# Values estimated by a neural network

According to ML-r2SCAN+rVV10 with HSE06 band edges, vanadium substituting for aluminum in barium calcium aluminum phosphide (Ba$_{2}$CaAl$_{2}$P$_{4}$) [C2/m, no. 12] (remark: further charges may be stable) has a (+1/0) thermodynamic transition level above the valence band edge of 0.30 eV. According to ML-r2SCAN, Y$_{3}$Mg$_{2}$S$_{3}$In [Amm2, no. 38] has a K$_{0}$ of 72 GPa. At the ML-r2SCAN+rVV10 level, CuSiAu6Se6 [P-6m2] shows a formation energy per atom of -0.06 eV per atom. According to ML-r2SCAN+rVV10, the Pd(001)/Fe2P-structured Pd$_{2}$Si(11$\bar{2}$1) interface (remark: this method failed a lab check) has a work of separation W$_{sep}$ of 3.72 J m-2. At the ML-r2SCAN level, the iron–vanadium anti-site defect pair in Al$_{2}$V$_{3}$Fe intermetallic [R$\bar{3}$m, no. 166] (charge: 0) shows an energy required to interchange two atoms on nearby lattice sites of 0.15 eV. At the ML-r2SCAN level, Np7Ir2Te2 [Imm2] shows a K$_{0}$ of 69 GPa. According to ML-r2SCAN, quasi-harmonic to first order, Mn$_{2}$V$_{3}$In$_{2}$Fe$_{4}$C$_{4}$ [R3m, no. 160] has an average linear CTE at room temperature (r2SCAN) of 9.7 ×10⁻⁶ K⁻¹. According to ML-RPBE, a (110) slab of yttrium chromium germanide (Y$_{6}$CrGe) [P4/mmm, no. 123] has an adsorption energy of CO calculated with the RPBE functional of -2.64 eV. According to ML-r2SCAN+rVV10 with HSE06 band edges, nitrogen substituting for selenium (NSe) in SiSe$_{2}$ [Ibam, no. 72] (at the allowed chemical potentials that minimize its formation energy) (remark: further charges may be stable) has a formation energy with the Fermi level at midgap of 2.34 eV. At the ML-r2SCAN+rVV10 level, C$_{13}$H$_{17}$IrO$_{3}$ [P$\bar{1}$, no. 2] shows an electron effective mass of 6.9 m_e. At the ML-r2SCAN+rVV10 level, non-crystalline Si$_{0.56}$C$_{0.19}$H$_{0.17}$N$_{0.08}$ (mass density 2.329 g cm⁻³) (remark: a learned potential made the glass) shows an E of 132 GPa. According to ML-r2SCAN+U, YbAu3Mn4O12 [Im-3] has a formation energy per atom of -1.60 eV per atom. According to ML-r2SCAN, amorphous P41In39Ga16Zr4 oxide (remark: a learned potential made the glass) has a static relative permittivity of 9.6. At the ML-r2SCAN+rVV10 level, bilayer AuSe (remark: this method failed a lab check) shows an ideal work of separation of 0.400 J m-2. According to ML-r2SCAN, Th2Tc [I4/mmm] has a shear modulus of 30.1 GPa. At the ML-PBEsol level, Hf$_{2}$Sc$_{2}$Be$_{2}$Al$_{7}$Cu$_{2}$Ir$_{8}$ [P4mm, no. 99] shows a K$_{0}$ of 187 GPa.